Sc2RhAl3 [P63/mmc], (10-10) surface by ML-DFT (r2SCAN) → meta-GGA (r2SCAN) adsorption energy for *H -0.94 eV
CuNi4Ge2(100) surface [P42/mnm, no. 136] by an ML model of the study of adsorption in HSE06+D4 (starting from r2SCAN's structures) → H adsorption energy (HSE06+D4) -0.65 eV
Co4Si5(001) surface [P21/m, no. 11] by ML-RPBE → adsorption energy of OH calculated with the RPBE functional -0.89 eV
Ti3B2As [Immm], (001) surface by an ML model of the study of adsorption in HSE06 (starting from r2SCAN's structures) → ΔE_H* (HSE06) -1.00 eV